ML-HSE06+D3 gives a neutral vacancy on the S sublattice in Sb₄GeS₇ [No. 4] (S-rich) a defect formation energy of 1.46 eV.

ML-r2SCAN predicts that Ag₂BeGeS₄ [No. 15] has an electronic permittivity of 6.52.